Estimates for ideal, clean interfaces

film of IrO₂(110) on NbB(010) by ML-predicted r2SCAN+rVV10 => ideal work of separation 5.16 J/m^2
film of HgF₂(111) on PbCl₂(001) by ML-predicted r2SCAN+rVV10 => ideal work of separation 0.47 J/m^2
film of Cu₃Al(100) on Cs(111) by ML-predicted r2SCAN+rVV10 => ideal work of separation 0.83 J/m^2
P63/mmc Cd(10-10) on Fm-3m DyH2(110) by ML-predicted r2SCAN+rVV10 => ideal work of separation 1.18 J/m^2
film of Ru₅Si₃(100) on NaHoS₂(101̄4) by ML-predicted r2SCAN+rVV10 (remark: this method failed a lab check: work of separation) => ideal work of separation 1.5 J/m^2
film of Bi(011̄2) on MoB₂(011̄2) by ML-predicted r2SCAN+rVV10 => ideal work of separation 2.06 J/m^2
film of KF(100) on Cs₂PtCl₆(111) by ML-predicted r2SCAN+rVV10 => ideal work of separation 0.24 J/m^2
film of AlP(111)A on CaCd₂As₂(0001) by ML-predicted r2SCAN+rVV10 => ideal work of separation 0.88 J/m^2